At the ML-r2SCAN level, Sn16Ni3In3ZnY8 in Pmm2 shows a bulk modulus of 70 GPa.